Calculated results with some random noise added

{"formula": "monoclinic zirconia", "sg": "P2_1/c", "case": "Al-on-Zr substitution complexed with a Mg-on-Zr substitution", "xc": "approximate HSE", "remark": "the host may rearrange around Al_Zr–Mg_Zr(+1); the host may rearrange around Al_Zr–Mg_Zr(0)", "(+/0) charge transition level below the CBM [eV]": 4.96}
{"formula": "monoclinic HfO2", "sg": "P21/c", "case": "In on Hf's site next to S on O's site", "xc": "approximate HSE", "remark": "In_Hf–S_O(+5) can rearrange into a lower defect; In_Hf–S_O(+5) may not be converged; a level of In_Hf–S_O may be missing", "(5+/3+) charge transition level below the CBM [eV]": 4.29}
{"formula": "w-aluminum nitride", "case": "Sc-on-Al substitution complexed with a N vacancy", "xc": "approximate HSE", "(−/2−) charge transition level below the CBM [eV]": 0.44}
{"formula": "cubic diamond (carbon)", "case": "O at a substitutional site complexed with O at a substitutional site", "xc": "approximate HSE", "(−/2−) charge transition level below the CBM [eV]": 0.69}
{"formula": "HfZrO4", "sg": "Pc", "case": "La on Hf's site next to a vacancy of O, an ordered alloy", "xc": "approximate HSE", "(2+/+) charge transition level below the CBM [eV]": 4.74}
{"formula": "α-alumina", "case": "Hf-on-Al substitution complexed with a Hf-on-Al substitution", "xc": "approximate HSE", "(0/−) charge transition level below the CBM [eV]": 1.46}
{"formula": "wurtzite BeO", "sg": "P63mc", "case": "vacancy of Be next to a vacancy of Be", "xc": "approximate HSE", "remark": "v_Be–v_Be can rearrange into a lower defect", "(0/−) charge transition level below the CBM [eV]": 7.73}
{"formula": "3C-gallium phosphide", "case": "Cd-on-Ga substitution complexed with a Zn-on-Ga substitution", "xc": "approximate HSE", "(−/2−) charge transition level below the CBM [eV]": 1.34}
{"formula": "rhombohedral lanthanum aluminate", "case": "Mg-on-Al substitution complexed with a N-on-O substitution", "xc": "approximate HSE", "(4+/3+) charge transition level below the CBM [eV]": 5.06}
{"formula": "hexagonal gallium nitride", "case": "C-on-N substitution complexed with a Fe-on-Ga substitution", "xc": "approximate HSE", "remark": "C_N–Fe_Ga(+3) has rearranged away from the named sites", "(3+/0) charge transition level below the CBM [eV]": 2.53}
{"formula": "hafnon (hafnium silicate)", "case": "Si vacancy", "xc": "approximate HSE", "remark": "v_Si(+2) can rearrange into a lower defect; the host may rearrange around v_Si(+2); v_Si(0) can rearrange into a lower defect; v_Si can rearrange into a lower defect", "(2+/0) charge transition level below the CBM [eV]": 6.81}
{"formula": "ZB gallium arsenide", "case": "Cu-on-Ga substitution", "xc": "approximate HSE", "(−/2−) charge transition level below the CBM [eV]": 0.78}
{"formula": "h-boron nitride", "case": "B-on-N antisite complexed with a N-on-B antisite", "xc": "approximate HSE", "(0/2−) charge transition level below the CBM [eV]": 2.83}
{"formula": "4H-silicon carbide", "sg": "P6_3mc", "case": "B-on-C substitution complexed with the F interstitial", "xc": "approximate HSE", "(+/0) charge transition level below the CBM [eV]": 3.11}